Calculated results with some random noise added

approximate r2SCAN predicts that Cu migration by the vacancy mechanism in NiSi [Pnma] (orthorhombic, on Ni's site, paired with a vacancy of Ni) has a migration energy barrier along the [0 1 0] direction of 2.33 eV. approximate HSE06 gives Na(i) diffusion in ordered In0.5Ga0.5As [#115] (ordered zinc-blende, singly positive) a migration barrier in the (0 0 1) plane of 0.84 eV. approximate r2SCAN predicts that Hf-vacancy-assisted migration of Hf-site La in HfO2 [#14] (monoclinic, net charge -5) has a migration energy barrier along the [0 0 1] direction of 3.03 eV. approximate r2SCAN gives Ag(i) diffusion in SiO2 [#154] (α-quartz, singly positive) a migration energy barrier along the [0 0 1] direction of 0.16 eV. approximate r2SCAN gives Al(i) diffusion in SiC [#186] (4H, singly positive) a migration barrier in the (0 0 1) plane of 0.74 eV. approximate HSE06 predicts that Ti(i) diffusion in In2O3 [#206] (bixbyite, net charge +4) (remark: In r2SCAN a form with the displaced host atom further from the guest, or the host further rearranged, lies up to 0.2 eV below the lowest compact form) has a 3D migration energy barrier Em of 0.54 eV. approximate HSE06 gives Ga(i) diffusion in TiO2 [#136] (rutile, triply positive) a migration energy barrier along the [0 0 1] direction of 0.34 eV. approximate HSE06 predicts that Be migration by the vacancy mechanism in Sc2O3 [Ia-3] (bixbyite, on Sc's site, paired with a vacancy of Sc, charge -4) (remark: The guest and the vacancy have formal charges of one sign, so they may repel, and be kept together only by the definition) has a 3D migration energy barrier Em of 2.17 eV. approximate r2SCAN gives Co(i) diffusion in GeO2 [#136] (rutile, triply positive) (remark: At the highest saddle the closed shell isn't the lowest electronic state; If the spin changes on the way, to 4 unpaired electrons, the barrier in r2SCAN in the smaller cell could be as low as 1.75 eV; If the spin changes on the way, to 2 unpaired electrons, the barrier in r2SCAN could be as low as 1.59 eV; If the spin changes on the way, to 2 unpaired electrons, the barrier in HSE06 could be as low as 1.46 eV) a migration energy barrier along the [1 -1 0] direction of 3.09 eV. approximate r2SCAN predicts that H(i) diffusion in TiSi2 [#70] (C54) has a migration energy barrier along the [1 1 0] direction of 0.11 eV. approximate HSE06 predicts that Br(i) diffusion in ZrSiO4 [#141] (zircon-type, singly negative) (remark: In r2SCAN a form with the displaced host atom further from the guest, or the host further rearranged, lies up to 1.1 eV below the lowest compact form) has a migration energy barrier along the [0 0 1] direction of 0.17 eV. approximate r2SCAN predicts that N-vacancy-assisted migration of N-site P in GaN (singly positive) has a 3D migration energy barrier Em of 4.3 eV.